Estimates from a network trained on simulations for real and hypothetical materials:

ML-DFT (r2SCAN) run on NZn2In (Cmcm) finished: formation energy = 0.00 eV/atom
ML-DFT (r2SCAN) run on Sr-Mg-Sc-Mo compound Sr6MgSc11Mo (C2/c) finished: plasma frequency = 1.24 eV
ML-hybrid DFT (HSE06) run on lanthanum copper telluride La5CuTe4 (C2/m) finished: estimated band gap = 0.00 eV
ML-hybrid DFT (HSE06) run on LiMnTa2O7H (Ama2) finished: electronic permittivity = 4.40
ML-DFT (r2SCAN) run on TiGeWO6 (P1) finished: static dielectric constant = 40.2
an ML model of a dielectric-dependent hybrid with spin–orbit coupling run on β-Al0.5In0.5GaO3/β-(In0.125Ga0.875)2O3 heterojunction on a (001) β-Al0.5Ga1.5O3 substrate (remark: this method failed a lab check) finished: electron barrier from the first layer into the second = -0.10 eV
ML-r2SCAN+rVV10 run on W5Si3(101) [I4/mcm]/MgCs(111) [Pm-3m] stack, lattice match 2 (remark: this method failed a lab check) finished: work of separation = 1.50 J/m²
ML-DFT (r2SCAN) run on TiDySbO6 (P312) finished: hole mass = 4.4 m_e